| crystal | functional | remark | separation work [J/m2] |
|---|---|---|---|
| P-3m1 HfS2(0001) on P63/mmc Ru(10-11) | ML-r2SCAN+rVV10 | this method failed a lab check | 1.79 |
| Pnma SrGd2O4(001)/I-42m Ag2ZnSnS4(001) | ML-r2SCAN+rVV10 | this method failed a lab check | 0.73 |
| Pna21 LiB3O5(100)/Pmn21 Cu2CdSiS4(010) | ML-r2SCAN+rVV10 | this method failed a lab check | 0.37 |
| Pmn21 Cu2HgSiSe4(010)/I41/amd TiO2(101) | ML-r2SCAN+rVV10 | this method failed a lab check | 0.34 |
| I4/mcm Ta5Si3(101)/C2/m Nb6C5(11-1) | ML-r2SCAN+rVV10 | this method failed a lab check | 4.31 |
| P6/mmm VB2(10-12) on Pn-3m Cu2O(110) | ML-r2SCAN+rVV10 | this method failed a lab check | 3.44 |
| I4/mmm La2BiO2(101)/F-43m GaAs(110) | ML-r2SCAN+rVV10 | this method failed a lab check | 0.77 |
| Fm-3m PbTe(111)/P-6m2 GaSe(0001) | ML-r2SCAN+rVV10 | this method failed a lab check | 0.22 |